ML estimates for materials that may not exist (not calculations):

At the ML-DFT (r2SCAN) level, a neutral Hf vacancy defect (Vac_Hf) in Hf2Sb (space group I4/mcm, no. 140) (Hf-rich) shows an energy of formation of 1.74 eV.
According to ML-DFT (r2SCAN), Si20As30Se50 glass (remark: a learned potential made the glass) has a DC dielectric constant of 7.9.
According to ML-DFT (r2SCAN), Sn6CuCoCaSr (space group P6/mmm, no. 191) has a room-temperature resistivity of 40.2 μΩ cm.
At the ML-r2SCAN+rVV10 with HSE06 band edges level, HgF2 (111) contacted by Ag3Sn (001), fit 2 (remark: this method failed a lab check) shows an n-SBH of -0.20 eV.